# Learned estimates of DFT results for real and hypothetical materials (not simulated directly)

We ran ML-r2SCAN+U on triclinic MnV(PS₄)₂F₂ (P-1) (T/K = 300) and found that its κL (isotopically pure) is 2.7 W/(m·K).